# Surrogate-model predictions (not first-principles results)

Calculations on single-layer α-In2Se3 (octahedral In down) on a V(110) electrode with ML-r²SCAN+rVV10 yield an energy per unit area to separate the interface into unrelaxed slabs of 6.1 J m-2.